Fe3Nb4Ti2C3 in C2/c, no. 15 was studied in ML-r2SCAN meta-GGA, where its D_calc equals 7.06 g/cm³.
Within ML-r2SCAN meta-GGA, PdRhCoNb in Pmmm, no. 47 is found to have an intensity reflection coefficient at 633 nm of 65.4 %.
Within ML-r2SCAN meta-GGA, Cu9Mn3Ti2P7 in P-6, no. 174 is found to have a mean sound speed of 3.46 km s⁻¹.
a Cu(001) coating on Ga2O3(01−12) (corundum structure) was studied in ML-r2SCAN+rVV10, where its interfacial distance equals 1.85 angstrom.
LaLi2CsI6 in R-3, no. 148 was studied in ML-r2SCAN+SOC, where its k-linear conduction-band spin-splitting coefficient equals 0.0000 eV Å.
Within ML-r2SCAN meta-GGA, Pd2SnO3 in I4/mmm, no. 139 is found to have a stiffness matrix element C13 of 102 GPa.
Pd2La3 in P4/mbm, no. 127 was studied in ML-r2SCAN meta-GGA, where its density of states at the Fermi level equals 1.00 per eV per atom.
EuCe2CoO6 in Pmc21, no. 26 was studied in ML-HSE06 hybrid DFT, where its V/N equals 13.3 Å³ per atom.
K4Ce3YS8 in R-3m was studied in ML-r2SCAN+rVV10, where its energy separation to the next conduction band of the same spin equals 0.02 eV.
Gd4Si2O7Se3 in I41/amd, no. 141 was studied in ML-r2SCAN shifted to the HSE06 gap, where its refractive index at 589 nm equals 2.36.
Within ML-r2SCAN meta-GGA, Al5GeSi in P4/mmm, no. 123 is found to have an average interband dielectric loss factor ε″ over the 800–2500 nm band of 49.5.
InZn6Ca2Si in R-3m, no. 166 was studied in ML-r2SCAN meta-GGA, where its minimum principal-axis bare plasma energy ħω_p,min equals 3.63 eV.
Within ML-r2SCAN+rVV10 with HSE06 band edges, a strontium monovacancy in strontium monosulfide (SrS) in Fm-3m, no. 225 (growth conditions most conducive to defect formation) (remark: further charges may be stable) is found to have a defect formation energy at the valence band maximum (q = -1) of 3.85 eV.
Within ML-r2SCAN meta-GGA, RuV5 in Cmmm, no. 65 is found to have a stiffness matrix element C33 of 333 GPa.
Within ML-r2SCAN meta-GGA, SrPd6B2 in Immm, no. 71 is found to have a plasma frequency along the direction where it is highest of 4.30 eV.
Within ML-r2SCAN meta-GGA, Mn2TaB4 in Immm, no. 71 is found to have an imaginary part of the dielectric constant due to interband transitions at 1 eV of 32.2.
Within ML-r2SCAN meta-GGA, La6Zn2Co4Cu8Au3 in C2/m is found to have an imaginary part of the dielectric constant due to interband transitions at 0.75 eV of 55.
Within ML-r2SCAN meta-GGA, Ba5Sr3AlPt11 in Cccm is found to have a width of the largest phonon bandgap of 92 cm⁻¹.
Within ML-r2SCAN+U, Ni2In2Mn2Ba2O11 in P1, no. 1 is found to have a magnetisation μ0M of 0.229 T.
Within ML-r2SCAN shifted to the HSE06 gap, Sr2(TeO4)F2 in C2/c is found to have a refractive index at 589 nm of 1.70.
Y2ScSiN in P4/mmm was studied in ML-r2SCAN meta-GGA, where its imaginary part of the dielectric constant due to interband transitions at 1.25 eV equals 16.3.
Within ML-r2SCAN meta-GGA, PtInV2 in P63/mmc, no. 194 is found to have a plasmonic figure of merit −ε′/ε″ at 633 nm of 0.03.
Rb5Ge14AuBr6F8 in P21/c, no. 14 was studied in ML-r2SCAN+SOC, where its spin splitting of the conduction band equals 0.0 meV.
Within ML-r2SCAN meta-GGA, La3IrZn2Ga3 in P-62m is found to have a R_min at the reflectivity dip of 51.4 %.
Within ML-r2SCAN meta-GGA, Pd16AgCu7Ga4Hf4 in Pmn21, no. 31 is found to have a CIE 1976 lightness of 78.9.
Within ML-r2SCAN meta-GGA, Co2AlZnAs4 in Fmm2, no. 42 is found to have a D_calc of 6.08 g/cm³.
Within ML-r2SCAN meta-GGA, Sn9Co5Fe15Cd4P3 in I-42m, no. 121 is found to have a density of states at the Fermi level of 0.462 per eV per atom.
Within ML-r2SCAN shifted to the HSE06 gap, TiMg2Sr2Ge3O12 in Pmn21, no. 31 is found to have a birefringence Δn at long wavelengths of 0.040.
Ga3Ca3Sr3Ge4H5 in P1, no. 1 was studied in ML-r2SCAN meta-GGA, where its constant-volume specific heat capacity at 298 K equals 0.401 J/(g K).
Zr3Pd4Hf in P4/mmm, no. 123 was studied in ML-r2SCAN meta-GGA, where its intensity reflection coefficient at 650 nm equals 66.7 %.
Ca4Zn4Tm3 in P4/mmm, no. 123 was studied in ML-r2SCAN meta-GGA, where its imaginary part of the dielectric constant due to interband transitions at 1.25 eV equals 21.5.
Within ML-r2SCAN+rVV10, C12Cs10Cu2N4O8 in P21/c, no. 14 is found to have an energy separation to the next conduction band of the same spin of 0.01 eV.